formula  space group  case  theory  remark  result
BaCaZn intermetallic  No. 129  (100) surface plane  ML-r²SCAN  -  surface energy 0.54 J m-2
thallium beryllium bromide (TlBeBr$_{3}$)  No. 12  (31$\bar{1}$) surface plane  ML-r2SCAN+rVV10  -  surface energy 0.19 J m-2
bismuth disulfide (BiS$_{2}$)  No. 12  -  an ML model of an optimally tuned hybrid with spin-orbit coupling  -  predicted band-gap energy 1.47 eV
palladium monotelluride contact on O-terminated diamond (100)  -  -  ML-r²SCAN  -  energy per unit interface area -0.99 J m-2
non-crystalline SiAsTeS (atomic ratio Si:As:Te:S = 5:22:11:62)  -  -  an ML model of a learned potential  -  mass density ρ$_{m}$ 3.00 g/cc
MgAu$_{5}$Zn intermetallic  No. 123  -  ML-r²SCAN  -  bulk modulus 120 GPa
Ca$_{5}$Ge$_{3}$O$_{11}$  No. 2  substitutional sodium impurity at the calcium site  ML-DD-RSH-CAM  further charges may be stable  (0/1−) thermodynamic transition level above the valence band edge 2.57 eV
Zr$_{3}$FeV$_{4}$ intermetallic  No. 123  -  ML-r²SCAN  -  E$_{f}$ 0.05 eV/atom
hexagonal thulium (0001)/tetragonal lead titanate (100) interface  -  -  ML-r2SCAN+rVV10 with HSE06 band edges  this method failed a lab check; 4f levels left out  electron barrier height 0.18 eV
AlBGeO$_{6}$Sr  No. 147  -  ML-HSEsol  -  ion-clamped dielectric constant 2.92
Ag$_{2}$CaGeSe$_{4}$  No. 121  -  ML-r²SCAN  -  bulk modulus 44.6 GPa
TlAlAs2S7  C2  -  ML-r²SCAN  -  effective mass of holes 1.80 m0
Co3PdGa4  Pmmm  -  ML-r²SCAN  -  bare plasma frequency ω$_{pl}$ 4.48 eV
praseodymium rhodium oxide (PrRhO$_{2}$)  No. 187  -  ML-r²SCAN  -  E$_{f}$ -2.21 eV/atom
strontium iridium silicide (Sr$_{2}$IrSi$_{2}$)  No. 12  -  ML-r²SCAN  -  bulk modulus 57 GPa
magnesium cobalt manganese oxide (Mg$_{14}$CoMnO$_{16}$)  No. 123  neutral magnesium vacancy, Mg-rich chemical potentials  ML-r2SCAN+U  -  formation enthalpy 4.35 eV